SrO(110)–Ni(001) interface / ML-r2SCAN+rVV10 with HSE06 band edges / electron Schottky barrier: 1.73 eV